formula & space group & system & theory & remark & result \\
\hline
CsSb(AsO$_{4}$)$_{2}$ & P-3 & - & ML-r²SCAN & - & hole mass 4.7 m_e \\
Pd/4H-SiC (000-1) contact & - & - & ML-r2SCAN with HSE06 band edges & this method failed a lab check & electron barrier 1.10 eV \\
Ba$_{4}$Sb$_{2}$O$_{9}$ & C2/c & - & ML-r²SCAN & - & bulk modulus 84 GPa \\
non-crystalline Si$_{0.67}$Ta$_{0.2}$Zr$_{0.13}$O$_{0.84}$N$_{0.84}$ & - & - & ML-r2SCAN with HSE06's shift & a learned potential made the glass; this method failed a lab check & estimated Tauc gap 3.55 eV \\
La$_{2}$MgCoSn intermetallic & P4/mmm & - & ML-r²SCAN & - & phonon-limited resistivity at 300 K 55 μΩ cm \\
PdTiO4 & P-1 & O migration by the vacancy mechanism, charge: -2, path: the easiest & ML-r2SCAN on a learned potential's paths & - & migration barrier 1.01 eV \\
lithium iron vanadium oxide (Li$_{3}$FeV$_{4}$O$_{12}$) & C2 & - & ML-r2SCAN+U & - & shear modulus 35.6 GPa \\
amorphous Hf34Si29Ba24Zr13 oxide & - & - & ML-r2SCAN+rVV10 & a learned potential made the glass & formation energy -3.43 eV/atom \\
Hf$_{3}$TiIn$_{4}$Se$_{2}$S$_{15}$ & P1 & - & ML-r²SCAN & - & hole mass 1.91 m_e \\
CaAlSiBO$_{6}$(10-1) slab & C2 & from the bulk band edges & ML-r2SCAN+rVV10 & - & ionization energy 7.71 eV \\
titanium niobium carbide (TiNb$_{2}$C$_{3}$) & C2/m & (201) surface & ML-r²SCAN & - & work function 3.34 eV \\
silver cadmium aluminum sulfide (AgCd$_{2}$AlS$_{4}$) & I-42m & (101) surface, from the bulk band edges & ML-HSE & - & ionization energy 6.66 eV \\
palladium rhodium germanide (Pd$_{4}$Rh$_{2}$Ge$_{3}$) & C2/m & - & ML-r²SCAN & - & formation energy -0.43 eV/atom \\
niobium vanadium tin oxide (NbVSnO$_{6}$) & C2/m & - & ML-r2SCAN+U & - & hole mass 9.7 m_e \\
Li2 O2 Pd1 & Immm & erbium atom occupying a palladium lattice site, at the allowed chemical potentials that minimize its formation energy & ML-r2SCAN with HSE06 band edges & further charges may be stable & formation energy with Fermi level in mid gap 2.15 eV \\
amorphous Mo55Al26S10P9 oxide & - & - & ML-r2SCAN with HSE06's shift & a learned potential made the glass; this method failed a lab check & estimated Tauc gap 4.20 eV \\